Approximate values from a learned model for materials that may not exist:

compound	functional	remark	hole barrier from the first layer into the second [eV]
Al0.8125Ga0.1875Sb/In0.5Al0.5As0.5Sb0.5 on GaSb(110)	ML-HSE06 + spin-orbit coupling	this method failed a lab check	0.19
InAs₀.₅₆₂₅P₀.₄₃₇₅/In₀.₆₂₅Ga₀.₃₇₅P, (001) orientation, at the in-plane lattice constant of GaSb	ML-HSE06 + spin-orbit coupling	this method failed a lab check	-0.03
GaAs₀.₅P₀.₅/AlAs₀.₄₃₇₅P₀.₅₆₂₅, (110) orientation, at the in-plane lattice constant of GaP	ML-HSE06 + spin-orbit coupling	this method failed a lab check	0.63
In₀.₂₅Al₀.₇₅As/In₀.₅Ga₀.₅P₀.₆₂₅Sb₀.₃₇₅, (001) orientation, at the in-plane lattice constant of InP	ML-HSE06 + spin-orbit coupling	this method failed a lab check	-0.55